amorphous titanium hafnium tin oxide (Ti0.37Hf0.33Sn0.3O2)
functional: ML-r2SCAN+rVV10
remark: a learned potential made the glass
mean coordination of the cations: 5.97